These calculated values have been blurred a little, so none is exact.

For the ΔE_m for 3D migration for Ar_i diffusion in bixbyite Sc2O3 (q = 0), the approximate hybrid DFT (HSE06) value is about 2.39 eV.
Based on approximate hybrid DFT (HSE06), the metastable (+1/0) charge transition level below the CBM for Si on Y's site in cubic Y2O3 (Ia-3) is estimated at about 0.84 eV.
Based on approximate hybrid DFT (HSE06), the pairing energy (energy cost of separating the pair) for neutral pair from neutral constituents for a strontium substitutional on hafnium complexed with a titanium substitutional on hafnium in monoclinic HfO2 (P21/c, #14) (remark: the host may rearrange around Sr_Hf–Ti_Hf(0); the host may rearrange around Sr_Hf(0)) is estimated at about 0.4 eV.
We consider a lanthanum substitutional on aluminum complexed with a silicon substitutional on aluminum in α-Al2O3 (R-3c, #167), for which the approximate DFT (r2SCAN) (+1/-1) charge transition level above the VBM is about 5.83 eV.
Checked the approximate r2SCAN+rVV10 with HSE06 band edges valence band step from TeO2 to WSe2 for a bilayer with TeO2 on top of WSe2 (remark: this method failed a lab check: barrier for holes) and got about 1.47 eV.
Approximate HSE06+SOC predicts the valence band step from CdS to Zn0.25Cd0.75S0.5Se0.5 for the Zn0.25Cd0.75S0.5Se0.5–CdS heterointerface on a (001) InP substrate to be about 0.19 eV.
Note on Zr(0001)/monolayer GaSe (remark: the sheet didn't stay whole): energy per unit area to separate the interface into unrelaxed slabs with approximate r2SCAN+rVV10 is 4.1 J m⁻².
Within the approximate hybrid DFT (HSE06) approximation, the (-1/-2) charge transition level above the VBM for a silver substitutional on zinc complexed with a lithium substitutional on zinc in zinc oxide ZnO takes the value 1.7 eV.
The energy for Ga-site substitution in the GaAs interior with respect to the main interfacial site obtained with approximate DFT (r2SCAN) for silicon substituted for aluminum or gallium at the interface between Al0.5Ga0.5As and the GaAs(001) substrate (1.56 x 10^14 cm^-2) is about 0.0 eV.
For a system consisting of H as an interstitial at the interface of Ge on Si(111) (1.95×10¹⁴ per cm²), the approximate DFT (r2SCAN) impurity energy at the interface relative to the Ge interior is -0.1 eV.
Entry for B substituting for Si in plane 1 (site 1, 4 Si neighbors) at the a-Y0.33Si0.67/Si interface, sample 4: approximate HSE06+SOC change in n-type Schottky barrier height = 0.40 eV.
The approximate HSE06+SOC data give the valence band step from In0.125Ga0.875As0.5P0.5 to GaAs for the GaAs–In0.125Ga0.875As0.5P0.5 heterointerface on a (001) GaAs substrate as about -0.1 eV.
For reference, the approximate r2SCAN+rVV10 with HSE06 band edges Schottky barrier to the conduction band for Ta(110) on CaO(110) (rock salt structure) is about 1.6 eV.
System: N-doped hcp-Co at 700 K; functional: approximate DFT (r2SCAN); E_seg at the most stable site: -0.33 eV.
Evaluating the Schottky barrier to the conduction band for a VN contact to O-terminated diamond(100) (remark: this method failed its lab check) with approximate r2SCAN with HSE06 band edges gives 3.58 eV.
Next is the aluminum–vacancy pair moving on the silicon sublattice in Si (q = -1) (remark: In r2SCAN, at the lowest form, the triplet lies only +0.06 eV from the closed shell before it relaxes, and it has a path only in the smaller cell), where approximate hybrid DFT (HSE06) puts the ΔE_m for 3D migration at about 1.52 eV.
In this work, the 3D migration energy E_m (upper bound) for Co_i diffusion in corundum Al2O3 (q = +1, unpaired electrons: 2) at the approximate DFT (r2SCAN) level is about 3.5 eV.
Based on approximate hybrid DFT (HSE06), the pairing energy (energy cost of separating the pair) for neutral pair from neutral constituents for a boron substitutional on silicon complexed with a germanium substitutional on silicon in 4H-SiC is estimated at -0.21 eV.
